Surrogate-model predictions

- o-HfO2 [Pca2_1], Ca(Hf)–Fe(i) pair: ML-estimated DFT-HSE06 (remark: shallow levels aren't counted) ε(4−/2−) − Ev 5.69 eV